Estimates for ideal, clean interfaces

{"compound": "NbB(001)/Y2Si2O7(010) interface", "method": "ML-r2SCAN+rVV10", "remark": "this method failed a lab check: work of separation", "work of separation [J/m²]": 1.5}
{"compound": "InSb(110)/LaTaO4(001) interface", "method": "ML-r2SCAN+rVV10", "work of separation [J/m²]": 0.4}
{"compound": "Pm-3m Ti3AlC(100) on P4/mmm TaRu(101)", "method": "ML-r2SCAN+rVV10", "work of separation [J/m²]": 4.3}
{"compound": "Cu2ZnSiS4(010)/Cu3PSe4(010) interface", "method": "ML-r2SCAN+rVV10", "work of separation [J/m²]": 0.8}
{"compound": "P-31c Ti3O(0001) on P63/mmc C(0001)", "method": "ML-r2SCAN+rVV10", "work of separation [J/m²]": 1.9}
{"compound": "Co2AlSi2(01-11)/NdPt2(110) interface", "method": "ML-r2SCAN+rVV10", "work of separation [J/m²]": 3.1}
{"compound": "Pmc21 ScAlN2(100) [wurtzite (11-20)] on R-3m B6P(0001)", "method": "ML-r2SCAN+rVV10", "work of separation [J/m²]": 3.9}
{"compound": "Mg-terminated aluminium diboride-type MgB2(0001) with a La(001) overlayer", "method": "ML-r2SCAN+rVV10", "remark": "this method has passed no lab check, and failed one on pairs that react", "work of separation [J/m²]": 1.6}
{"compound": "Zr5Al3C(0001)/ScNi2(111) interface", "method": "ML-r2SCAN+rVV10", "work of separation [J/m²]": 4}
{"compound": "TaB2(10-11)/TaSe3(001) interface", "method": "ML-r2SCAN+rVV10", "work of separation [J/m²]": 0.9}
{"compound": "ζ-Fe2N-type Mo2C(110) with a Rh(111) overlayer", "method": "ML-r2SCAN+rVV10", "remark": "this method has passed no lab check, and failed one on pairs that react", "work of separation [J/m²]": 4.7}
{"compound": "Sr-terminated orthorhombic perovskite-type SrZrO3(010) with a Fe(110) overlayer", "method": "ML-r2SCAN+rVV10", "remark": "this method failed a lab check: a work of adhesion's change between two substrates", "work of separation [J/m²]": 1.4}
{"compound": "Pbca PdSe2(001) on Fm-3m CaSe(100)", "method": "ML-r2SCAN+rVV10", "work of separation [J/m²]": 0.5}
{"compound": "anti-CdI2-type Nb2C(01−11) with a Cu3Au(111) overlayer", "method": "ML-r2SCAN+rVV10", "remark": "this method has passed no lab check, and failed one on pairs that react", "work of separation [J/m²]": 3.1}
{"compound": "Mo2C(101)/HgF2(111) interface", "method": "ML-r2SCAN+rVV10", "remark": "this method failed a lab check: work of separation", "work of separation [J/m²]": 3.8}
{"compound": "I4/mmm In(101) on I-42m Zr3GeO8(101)", "method": "ML-r2SCAN+rVV10", "remark": "this method failed a lab check: work of separation", "work of separation [J/m²]": 1}
{"compound": "Ti8C5(01-12)/SnO(001) interface", "method": "ML-r2SCAN+rVV10", "remark": "this method failed a lab check: work of separation", "work of separation [J/m²]": 0.9}
{"compound": "Pm-3m Cu3Au(100) on P4/mmm Ba2Nb5O9(001)", "method": "ML-r2SCAN+rVV10", "work of separation [J/m²]": 1.3}
{"compound": "P-3m1 MgCl2(0001) on Fm-3m KBr(110)", "method": "ML-r2SCAN+rVV10", "work of separation [J/m²]": 0.2}
{"compound": "Ni3Se2(10-11)/ZrB2(11-20) interface", "method": "ML-r2SCAN+rVV10", "work of separation [J/m²]": 2.5}
{"compound": "I-42d CdSiAs2(101) on Fm-3m SrS(100)", "method": "ML-r2SCAN+rVV10", "work of separation [J/m²]": 0.4}
{"compound": "NiSb2(101)/Na2Se(110) interface", "method": "ML-r2SCAN+rVV10", "remark": "this method failed a lab check: work of separation", "work of separation [J/m²]": 0.5}
{"compound": "TiAl(110)/LaMg2(100) interface", "method": "ML-r2SCAN+rVV10", "work of separation [J/m²]": 2}
{"compound": "Fm-3m KH(110) on Pnma CaSnO3(001)", "method": "ML-r2SCAN+rVV10", "work of separation [J/m²]": 1.1}